Estimates, from a fitted model

For each compound: ML-estimated formation enthalpy [eV/atom]; ML-estimated total thermal conductivity [W/(m K)]
Si3S | -0.29, 15.1
Rb3MoF9 | -2.88, 0.99
Rb4Cd2SnCl12 | -1.76, 0.66
Mg5B2 (Ibam, no. 72) | -0.07, 67
Nb2Ru2S2O13 | -1.81, 4.42
Li16.42C0.4Si3.6 (Cmcm, no. 63) | -0.20, 2.02
Si3GeI2Br12 | -0.80, 0.54
Nd2Sc2TaSn8Rh6 | -0.76, 5.1
Na4Ge23 | -0.02, 10.7
SnCl4 | -1.07, 1.25
EuI3 | -1.50, 0.95
BiMnSe3 | -0.51, 1.11
In2Ir (I41/acd) | -0.28, 21.8
Cu2GeS4 | -0.37, 2.02
PRh | -0.71, 15.4
CeSeCl | -2.44, 1.35
W4O9 | -2.06, 12.4
AlO | -2.82, 22.5
AgNdF4 | -3.25, 1.32
RbNb3Br16 | -1.08, 0.58
Mn0.06Cd0.94O | -1.37, 5.2
FeI3 | -0.30, 1.11
Bi2Si3Fe3O12 | -2.19, 1.81
Sb2MnSn (Fm-3m) | -0.14, 11.7
CuC6 | 0.33, 65
Rb2PdCl4 | -1.65, 1.15
K2TiI6 | -1.22, 0.490
LiLaO2 (P6_3/mmc, no. 194) | -3.11, 2.92
K2MoF6 (Fm-3m, no. 225) | -2.92, 2.09
Nb10Mo0.5W0.5 | -0.03, 32.8
SnV (P6_3/mmc, no. 194) | -0.16, 6.2
Dy2SSe2 | -2.22, 1.83